Task: estimate the ML-r2SCAN result for the (110) face of BaLaGa3O7 (Cmm2) (from the bulk band edges).
Answer: ionization potential 6.34 eV

Task: estimate the ML-r2SCANh result for BaCa3GeN4 (Cm).
Answer: energy of formation -0.86 eV per atom

Task: estimate the ML-HSE06 result for C18H17ClO2S (P-1) (remark: without LO-TO splitting).
Answer: top optical phonon 3139 cm⁻¹

Task: estimate the ML-r2SCAN+rVV10 result for the (010) surface of Sr2ZnSbAs (Cmc21).
Answer: ionization potential 2.65 eV